Machine-learning estimates, not calculations

1. dysprosium dihydride (111)/copper(II) sulfide (0001) stack: ML-estimated r2SCAN+rVV10 work of separation 2.81 J/m²